According to ML-r²SCAN, tetragonal Ni$_4$ReGa$_2$Sc$_2$ in I4/mmm, No. 139 has a minimum Drude plasma frequency over polarization directions of 2.94 eV.
According to ML-r²SCAN, orthorhombic GaNi$_4$Sr$_3$ in Pmma, No. 51 has a minimum Drude plasma frequency over polarization directions of 1.67 eV.
At the ML-r²SCAN+rVV10 level, tetragonal CaAs$_2$ in I4$_1$/amd, No. 141 shows a minimum Drude plasma frequency over polarization directions of 0.97 eV.
According to ML-r²SCAN, tetragonal Au$_3$Ir$_6$Cr$_4$Ta$_2$ in P4/mbm, No. 127 has a minimum Drude plasma frequency over polarization directions of 1.74 eV.
According to ML-r²SCAN, Y5Ni2Ge6Sb3 in P21/m has a minimum Drude plasma frequency over polarization directions of 1.83 eV.
At the ML-r²SCAN level, VGa2CuNiO in I4/mmm shows a minimum Drude plasma frequency over polarization directions of 2.28 eV.
At the ML-r²SCAN level, trigonal AlZnFe in P3m1, No. 156 shows a minimum Drude plasma frequency over polarization directions of 2.58 eV.
At the ML-r²SCAN level, tetragonal Rh$_4$Pt$_6$Bi$_2$Ni$_7$ in I4/mmm, No. 139 shows a minimum Drude plasma frequency over polarization directions of 3.07 eV.
According to ML-r²SCAN, tetragonal RhNi$_2$V$_4$Al$_7$Zr$_3$ in I4/mmm, No. 139 has a minimum Drude plasma frequency over polarization directions of 1.60 eV.
At the ML-r²SCAN level, Al3PtZn8 in R3m shows a minimum Drude plasma frequency over polarization directions of 4.90 eV.
At the ML-r²SCAN level, orthorhombic Sn$_2$AlRh$_5$ in Pbam, No. 55 shows a minimum Drude plasma frequency over polarization directions of 2.16 eV.
At the ML-r²SCAN+rVV10 level, monoclinic AuAgTe in C2/m, No. 12 shows a minimum Drude plasma frequency over polarization directions of 1.30 eV.
At the ML-r²SCAN level, orthorhombic Pt$_2$YCa in Pmma, No. 51 shows a minimum Drude plasma frequency over polarization directions of 4.29 eV.
According to ML-r²SCAN, trigonal ZnMg$_2$Ba in P$\bar{3}$m1, No. 164 has a minimum Drude plasma frequency over polarization directions of 2.84 eV.
According to ML-r²SCAN, tetragonal Zn$_2$Rh$_3$Mg in P4/mmm, No. 123 has a minimum Drude plasma frequency over polarization directions of 6.21 eV.
According to ML-r²SCAN, tetragonal Ga$_2$NiCoLa in P4/nmm, No. 129 has a minimum Drude plasma frequency over polarization directions of 2.10 eV.
According to ML-r²SCAN, In3Mg3Zn2 in P-62m has a minimum Drude plasma frequency over polarization directions of 7.07 eV.
According to ML-r²SCAN, orthorhombic AlZn$_2$PtSr in Imm2, No. 44 has a minimum Drude plasma frequency over polarization directions of 4.51 eV.
At the ML-r²SCAN level, orthorhombic AuCu$_2$Te$_3$ in Immm, No. 71 shows a minimum Drude plasma frequency over polarization directions of 4.48 eV.
At the ML-r²SCAN level, orthorhombic Al$_{12}$NiMn in Amm2, No. 38 shows a minimum Drude plasma frequency over polarization directions of 2.94 eV.
At the ML-r²SCAN level, tetragonal CuTi$_4$Si in P4/mcc, No. 124 shows a minimum Drude plasma frequency over polarization directions of 2.04 eV.
At the ML-r²SCAN level, BaMnGa2 in Cmcm shows a minimum Drude plasma frequency over polarization directions of 2.06 eV.
According to ML-r²SCAN, tetragonal Pd$_3$RhCa$_4$ in P4/mmm, No. 123 has a minimum Drude plasma frequency over polarization directions of 4.08 eV.
At the ML-r²SCAN level, Ti4P3 in Fmmm shows a minimum Drude plasma frequency over polarization directions of 2.43 eV.
At the ML-r²SCAN level, monoclinic ZnY$_4$Se$_2$As in P2/m, No. 10 shows a minimum Drude plasma frequency over polarization directions of 2.51 eV.
According to ML-r²SCAN, tetragonal AgNi$_2$Y$_2$ in P4/mbm, No. 127 has a minimum Drude plasma frequency over polarization directions of 3.67 eV.
At the ML-r²SCAN level, YbRh6S8 in R-3 shows a minimum Drude plasma frequency over polarization directions of 1.00 eV.
At the ML-r²SCAN level, tetragonal Sr$_2$TiB$_2$ in P4/mbm, No. 127 shows a minimum Drude plasma frequency over polarization directions of 1.43 eV.
At the ML-r²SCAN+rVV10 level, tetragonal TcMo$_2$NbU$_8$ in P4/mmm, No. 123 shows a minimum Drude plasma frequency over polarization directions of 2.85 eV.
According to ML-r²SCAN+rVV10, SrPtPdSi2 in P21/m has a minimum Drude plasma frequency over polarization directions of 3.06 eV.
At the ML-r²SCAN level, hexagonal Ga$_3$Ge in P6$_3$/mmc, No. 194 shows a minimum Drude plasma frequency over polarization directions of 9.66 eV.
At the ML-r²SCAN level, Y4Hf2Sc4Mo5Rh5 in P1 shows a minimum Drude plasma frequency over polarization directions of 1.95 eV.